monoclinic Ba₂GdB₂O₆Cl (Pm, no. 6); ML-DFT (r2SCAN) (remark: without LO-TO splitting); highest zone-center phonon 1358 cm-1
orthorhombic scandium gallium bromide (Sc₄GaBr₆) (Pbam, no. 55); ML-hybrid DFT (HSE06); predicted band gap 0.00 eV
orthorhombic cesium nickel selenide (Cs₂NiSe₁₆) (Iba2, no. 45); ML-r2SCAN+rVV10; hole mass 2.90 m_e
tetragonal thallium gallium oxide (TlGaO₂) (I4̄2d, no. 122), (110) surface, from the bulk band edges; ML-DFT (r2SCAN); ionization potential 5.95 eV